Approximate values from a learned model for materials that may not exist (not first-principles results):

ML-DFT-r2SCAN gives calcium titanosilicate (CaTiSiO$_5$) in C2/c a compression modulus of 140 GPa.

ML-DFT-r2SCAN gives tricalcium divanadate (Ca$_3$V$_2$O$_8$) in P2$_1$/c a compression modulus of 75 GPa.